RbBrCl3 [P1, no. 1] was studied in ML-r2SCAN+rVV10, where its m_h* equals 3.6 m_0. Cs2Rb4Zn3F12 [P4/mmm] was studied in ML-r2SCAN meta-GGA, where its m_h* equals 2.09 m_0. Zn9Sb6O16F4 [P1] was studied in ML-r2SCAN meta-GGA, where its m_h* equals 5.1 m_0. CuTlSc2SrS5 [Cmcm, no. 63] was studied in ML-r2SCAN meta-GGA, where its m_h* equals 0.95 m_0. Within ML-r2SCAN+rVV10, C22H16N2O8 [P-1, no. 2] is found to have a m_h* of 8.5 m_0. Within ML-r2SCAN+rVV10, TePb3WSe5 [C2/c, no. 15] is found to have a m_h* of 0.97 m_0. RbPtAsS4 [I4/mcm] was studied in ML-r2SCAN+rVV10, where its m_h* equals 2.18 m_0. C9H14N3O10S3Sb [P-1, no. 2] was studied in ML-r2SCAN+rVV10, where its m_h* equals 9.4 m_0. Cs2WO3F4 [Cc, no. 9] was studied in ML-r2SCAN+rVV10, where its m_h* equals 28.3 m_0. Within ML-r2SCAN meta-GGA, PaCrPdO6 [P-31c, no. 163] is found to have a m_h* of 5.5 m_0. Ag9Zn6MnTa3O20 [P31c, no. 159] was studied in ML-r2SCAN meta-GGA, where its m_h* equals 3.3 m_0. SnAg2TeS2 [Cmc21, no. 36] was studied in ML-r2SCAN+rVV10, where its m_h* equals 0.99 m_0.